Neural-network predictions for materials that may not exist (not simulated directly).

| Compound | Space group | System | Functional | Result |
|---|---|---|---|---|
| C14H15N3 | No. 2 | neutral missing carbon atom, C-rich growth conditions | ML-r2SCAN | unrelaxed E_form 4.68 eV |
| Sr7La4In4Pd2Au6 | No. 139 | - | ML-r2SCAN | second-order elastic constant C11 68 GPa |
| Pa-3 PtAs2(110) on Fm-3m Ba2MgWO6(110) | - | - | ML-r2SCAN+rVV10 | shortest interatomic distance across the interface 1.87 Å |
| Cs2SiAs2S6 | No. 164 | - | ML-r2SCAN | r2SCAN band gap without spin-orbit coupling 1.53 eV |
| P-4m2 InGaP2 (112) [zincblende (110)]/P6_3/mmc BN (0001) stack | - | - | ML-r2SCAN+rVV10 | dipole potential step across the interface 0.24 eV |
| SiSn2P2PtS7 | No. 19 | - | ML-r2SCAN+rVV10 and r2SCAN | polaron-renormalized electron effective mass 1.54 m₀ |
| La2AuO | No. 63 | - | ML-r2SCAN | ρλ 17.3 ×10⁻¹⁶ Ω m² |
| YSrUCl6 | No. 163 | - | ML-r2SCAN+U | in-plane electron effective mass m*_ab 2.77 m₀ |